# Properties predicted by machine learning for known or invented materials (not simulated directly)

[ML-r2SCAN with HSE06 band edges] Ca5Ge3/β-Ga2O3(-201) (remark: this method failed a lab check): electron injection barrier = -0.15 eV
[ML-r2SCAN with HSE06 band edges] Ru2B3/β-Ga2O3(001) (remark: this method failed a lab check): electron injection barrier = 0.42 eV
[ML-r2SCAN with HSE06 band edges] RhAs/Si(001) (remark: this method failed a lab check): electron injection barrier = 0.61 eV
[ML-r2SCAN with HSE06 band edges] Fe3Si/AlN(10-10) (remark: this method failed a lab check): electron injection barrier = 2.66 eV
[ML-r2SCAN with HSE06 band edges] PtCoO2 on Si(111) (remark: this method failed a lab check): electron injection barrier = 0.24 eV
[ML-r2SCAN with HSE06 band edges] Cr3Ga on InP(001) (remark: this method failed a lab check): electron injection barrier = 0.36 eV
[ML-r2SCAN with HSE06 band edges] PtSn2 on AlAs(001) (remark: this method failed a lab check): electron injection barrier = 0.98 eV
[ML-r2SCAN with HSE06 band edges] Ca5Sb3/3C-SiC(001) (remark: this method failed a lab check): electron injection barrier = 0.39 eV
[ML-r2SCAN with HSE06 band edges] LaB6/Si(001), with segregated As (remark: this method failed a lab check): electron injection barrier = 0.32 eV
[ML-r2SCAN with HSE06 band edges] PtPb4 on GaN(10-10) (remark: this method failed a lab check): electron injection barrier = 1.28 eV
[ML-r2SCAN with HSE06 band edges] Os/3C-SiC(001) (remark: this method failed a lab check): electron injection barrier = 0.65 eV
[ML-r2SCAN with HSE06 band edges] La3Se4/ZnO(000-1) (remark: this method failed a lab check): electron injection barrier = 0.13 eV
[ML-r2SCAN with HSE06 band edges] ScAs on AlN(000-1) (remark: this method failed a lab check): electron injection barrier = 2.37 eV
[ML-r2SCAN with HSE06 band edges] VNi2Ga/CdZnTe2(110) (remark: this method failed a lab check): electron injection barrier = 0.41 eV
[ML-r2SCAN with HSE06 band edges] V3Ir/CdZnTe2(001) (remark: this method failed a lab check): electron injection barrier = 0.93 eV
[ML-r2SCAN with HSE06 band edges] InBi/AlN(000-1) (remark: this method failed a lab check): electron injection barrier = 3.49 eV